Estimates for ideal, clean interfaces

At the ML-r²SCAN+rVV10 level, Pm-3m Ni3Ge(100)/Fm-3m Mg2Si(110) (remark: this method failed a lab check: work of separation) shows a work per unit area to separate the interface into two free surfaces of 3.74 J/m².
At the ML-r²SCAN+rVV10 level, I4/mcm Zr2Si(211)/Im-3m Na(100) shows a work per unit area to separate the interface into two free surfaces of 1.07 J/m².
According to ML-r²SCAN+rVV10, P63/m Ti3Se4(11-20)/Pnma PtSi(101) has a work per unit area to separate the interface into two free surfaces of 1 J/m².
According to ML-r²SCAN+rVV10, F-43m BN(110)/Pnma Cd2GeAs4(001) has a work per unit area to separate the interface into two free surfaces of 0.44 J/m².
At the ML-r²SCAN+rVV10 level, P4/mbm Hf3Si2(100)/Fm-3m LaH2(111) shows a work per unit area to separate the interface into two free surfaces of 1.79 J/m².
At the ML-r²SCAN+rVV10 level, P63/mmc Ta4AlC3(0001)/C2/m Ga4GeO8(20-1) (remark: this method failed a lab check: work of separation) shows a work per unit area to separate the interface into two free surfaces of 3.5 J/m².
According to ML-r²SCAN+rVV10, P-31c Ti6O(10-10) on Pna21 ZnGeN2(100) (remark: this method failed a lab check: work of separation) has a work per unit area to separate the interface into two free surfaces of 3.82 J/m².
According to ML-r²SCAN+rVV10, I41/amd Sn(101) on P-6m2 NbN(10-10) has a work per unit area to separate the interface into two free surfaces of 1.11 J/m².
According to ML-r²SCAN+rVV10, P42/n Nb3Si(100) on P6/mmm YSi2(10-11) has a work per unit area to separate the interface into two free surfaces of 2.79 J/m².
According to ML-r²SCAN+rVV10, Fm-3m Cu(110)/C2/m Nb2Se(001) has a work per unit area to separate the interface into two free surfaces of 1.9 J/m².
According to ML-r²SCAN+rVV10, Fd-3m PrPt2(111)/P-6m2 GaSe(0001) (remark: this method failed a lab check: work of separation) has a work per unit area to separate the interface into two free surfaces of 1.05 J/m².
At the ML-r²SCAN+rVV10 level, I41/amd WB(001)/Fm-3m LaSb(100) shows a work per unit area to separate the interface into two free surfaces of 1.8 J/m².
At the ML-r²SCAN+rVV10 level, Pt3Sn(111)/SiC(11−20) (4H structure) (remark: this method failed its lab check) shows a reversible work per unit area to separate the interface into two free surfaces of 3.32 J/m².
At the ML-r²SCAN+rVV10 level, R-3 CaSnO3(10-14) on Fd-3m MgAl2O4(110) shows a work per unit area to separate the interface into two free surfaces of 2.07 J/m².
At the ML-r²SCAN+rVV10 level, Fm-3m ScN(100)/I-42m Ag2BaGeS4(001) shows a work per unit area to separate the interface into two free surfaces of 0.7 J/m².
According to ML-r²SCAN+rVV10, Fe(110)/LaPO4(010) (monazite type) (remark: this method failed a lab check: a work of adhesion's change between two substrates) has a reversible work per unit area to separate the interface into two free surfaces of 0.78 J/m².
At the ML-r²SCAN+rVV10 level, P63/mmc Ru(0001)/Pnma Ca2Si(100) (remark: this method failed a lab check: work of separation) shows a work per unit area to separate the interface into two free surfaces of 2.17 J/m².
At the ML-r²SCAN+rVV10 level, Ir(111)/MgTiO3(0001) (ilmenite type) (remark: this method failed a lab check: a work of adhesion's change between two substrates) shows a reversible work per unit area to separate the interface into two free surfaces of 0.99 J/m².
According to ML-r²SCAN+rVV10, P63/mmc Ti(0001) on P63/mmc Sc2O2S(0001) (remark: this method failed a lab check: work of separation) has a work per unit area to separate the interface into two free surfaces of 2.3 J/m².
According to ML-r²SCAN+rVV10, Pnma PtSi(100)/Pm-3m NdCd(110) has a work per unit area to separate the interface into two free surfaces of 2.79 J/m².
At the ML-r²SCAN+rVV10 level, Fm-3m LaTe(100)/Pa-3 MgSe2(100) (remark: this method failed a lab check: work of separation) shows a work per unit area to separate the interface into two free surfaces of 1.63 J/m².
At the ML-r²SCAN+rVV10 level, P63/mmc Ti2GaC(0001)/Pm-3n Nb3Sn(110) shows a work per unit area to separate the interface into two free surfaces of 3.94 J/m².
According to ML-r²SCAN+rVV10, Pbam Y4C5(110)/P63/mmc Co(10-11) has a work per unit area to separate the interface into two free surfaces of 3.01 J/m².
At the ML-r²SCAN+rVV10 level, P63/mmc PtSn(10-11)/Fm-3m PaAs(100) shows a work per unit area to separate the interface into two free surfaces of 2.38 J/m².
At the ML-r²SCAN+rVV10 level, Fdd2 Y3Ge5(011) on P63/mmc Tc(10-10) shows a work per unit area to separate the interface into two free surfaces of 3.39 J/m².
According to ML-r²SCAN+rVV10, Fm-3m NbN(100) on Cmcm Zr3AlN(001) has a work per unit area to separate the interface into two free surfaces of 2.76 J/m².
According to ML-r²SCAN+rVV10, I4/mmm SrGa4(101)/Pnnm CuSe2(010) has a work per unit area to separate the interface into two free surfaces of 1.66 J/m².
According to ML-r²SCAN+rVV10, Pm-3m LaMg(100)/Cmcm ScGe(010) has a work per unit area to separate the interface into two free surfaces of 1.56 J/m².
According to ML-r²SCAN+rVV10, Fm-3m Au(100)/I4/mmm WSi2(001) has a work per unit area to separate the interface into two free surfaces of 2.81 J/m².
According to ML-r²SCAN+rVV10, P63/mmc Ti3AlC2(0001) on P-43m Cu3NbS4(110) (remark: this method failed a lab check: work of separation) has a work per unit area to separate the interface into two free surfaces of 2.55 J/m².
According to ML-r²SCAN+rVV10, C2/c LuNbO4(010)/Fm-3m RbI(110) has a work per unit area to separate the interface into two free surfaces of 0.32 J/m².
At the ML-r²SCAN+rVV10 level, Fd-3m NdPt2(100)/C2/c Cu6Sn5(001) shows a work per unit area to separate the interface into two free surfaces of 2.73 J/m².